According to ML-GW (G0W0@r2SCAN), CrScS3 [#62] has an estimated direct gap Eg,dir with spin-orbit coupling included of 1.77 eV.

According to ML-HSE06, GaSnTaO6 [#145] has an estimated direct gap Eg,dir with spin-orbit coupling included of 4.77 eV.

At the ML-r2SCAN level, Na2BiLaF8 [#119] shows an estimated direct gap Eg,dir with spin-orbit coupling included of 5.09 eV.

At the ML-HSE06 level, Co(O2)(SO4) [#121] shows an estimated direct gap Eg,dir with spin-orbit coupling included of 2.38 eV.

At the ML-r2SCAN level, Li2CdP4O12 [#14] shows an estimated direct gap Eg,dir with spin-orbit coupling included of 5.67 eV.

At the ML-HSE06 level, K3Ba6Ga5Sb8 [#2] shows an estimated direct gap Eg,dir with spin-orbit coupling included of 1.00 eV.

At the ML-r2SCAN+rVV10 level, Al4Sb3As [#121] shows an estimated direct gap Eg,dir with spin-orbit coupling included of 1.29 eV.

At the ML-HSE06 level, Tl4BaTe7 [C2] shows an estimated direct gap Eg,dir with spin-orbit coupling included of 0.78 eV.

According to ML-r2SCAN+rVV10, BiGaO3 [R-3] has an estimated direct gap Eg,dir with spin-orbit coupling included of 3.41 eV.

According to ML-r2SCAN, Ra2FeO3 [#71] has an estimated direct gap Eg,dir with spin-orbit coupling included of 1.04 eV.

According to ML-r2SCAN+rVV10, Zr5WN8F2 [#4] has an estimated direct gap Eg,dir with spin-orbit coupling included of 1.98 eV.

At the ML-HSE06 level, Ba2CdSbP [#36] shows an estimated direct gap Eg,dir with spin-orbit coupling included of 0.87 eV.